| Formula | Symmetry | Functional | Result |
|---|---|---|---|
| H9C7N4O3 | P2_1/c | ML-r2SCAN+rVV10 | m_h 8 m_e |
| Cd4SiTe6 | Cc | ML-r2SCAN+rVV10, without spin-orbit coupling, averaged at 300 K, over all directions | ⟨m_h*⟩ 0.7 m_e |